Predictions of a model fitted to DFT for materials that may not exist (not first-principles results)

compound, symmetry, functional, mh* [m_e]
Ge5H6O7U, P21/c, ML-r2SCAN+rVV10, 4.3